A fitted model's guesses.

Task: estimate the ML-r2SCAN meta-GGA result for ordered Gd2AgGa0.5Al0.5 [R-3m, no. 166].
Answer: interband contribution to ε2 at 3 eV 11.2

Task: estimate the ML-r2SCAN meta-GGA result for O5Ir3N8 [Pm].
Answer: interband contribution to ε2 at 3 eV 4.13

Q: What does ML-r2SCAN meta-GGA give for Ti3Nb2MoSr4 [Amm2]?
A: The interband contribution to ε2 at 3 eV is 10.5.

Task: estimate the ML-r2SCAN meta-GGA result for CaZr8TiCo2Si2Pd [Imma].
Answer: interband contribution to ε2 at 3 eV 15.0